According to ML-r2SCAN, quasi-harmonic to first order, La₃Y₃Mg₇V₂₇ [R-3m, No. 166] has a mean linear thermal expansion coefficient at room temperature from r2SCAN of 10.6 ppm/K.
At the ML-r2SCAN meta-GGA level, Y₂S [P6₃/mmc, No. 194] shows an average linear thermal expansivity at room temperature of 9.9 ppm/K.
According to ML-r2SCAN meta-GGA, SrHfSi₂SnO₉ [P-6c2, No. 188] has an average linear thermal expansivity at room temperature of 2.9 ppm/K.
According to ML-r2SCAN, quasi-harmonic to first order, La₆Be₂₃Sb [Fm-3m, No. 225] has a mean linear thermal expansion coefficient at room temperature from r2SCAN of 12.3 ppm/K.
At the ML-r2SCAN, quasi-harmonic to first order level, PtZrO4 [P2/c] shows a mean linear thermal expansion coefficient at room temperature from r2SCAN of 3.5 ppm/K.
According to ML-r2SCAN, quasi-harmonic to first order, HfWAl₆ [P4/mmm, No. 123] has a mean linear thermal expansion coefficient at room temperature from r2SCAN of 8.6 ppm/K.
At the ML-r2SCAN meta-GGA level, Sr₃Al₃Cu₄Au₄ [Cmcm, No. 63] shows an average linear thermal expansivity at room temperature of 16.2 ppm/K.
At the ML-r2SCAN, quasi-harmonic to first order level, Ta₃Sn [I-4, No. 82] shows a mean linear thermal expansion coefficient at room temperature from r2SCAN of 6.8 ppm/K.
According to ML-r2SCAN meta-GGA, LuTaO₄ (lutetium tantalate) [C2/c, No. 15] has an average linear thermal expansivity at room temperature of 8.2 ppm/K.
According to ML-r2SCAN, quasi-harmonic to first order, Sc₁₅PdGe₄ [P4/mmm, No. 123] has a mean linear thermal expansion coefficient at room temperature from r2SCAN of 12.0 ppm/K.
According to ML-r2SCAN, quasi-harmonic to first order, Mn7Pt4Zn5 [P-43m] has a mean linear thermal expansion coefficient at room temperature from r2SCAN of 13.7 ppm/K.
At the ML-r2SCAN, quasi-harmonic to first order level, RuNb₂O₆ [P2/m, No. 10] shows a mean linear thermal expansion coefficient at room temperature from r2SCAN of 4.0 ppm/K.
At the ML-r2SCAN, quasi-harmonic to first order level, Cs₁₄Ca₂SmF₂₁ [Fm-3m, No. 225] shows a mean linear thermal expansion coefficient at room temperature from r2SCAN of 26.2 ppm/K.
According to ML-r2SCAN meta-GGA, InSnPt₂ [P-62m, No. 189] has an average linear thermal expansivity at room temperature of 11.1 ppm/K.
According to ML-r2SCAN meta-GGA, Zn₃Ga₃Ge₂Pt₂Rh₂ [Fd-3m, No. 227] has an average linear thermal expansivity at room temperature of 13.6 ppm/K.
At the ML-r2SCAN meta-GGA level, Fe₂Al₇Si₂ [P2₁/c, No. 14] shows an average linear thermal expansivity at room temperature of 10.9 ppm/K.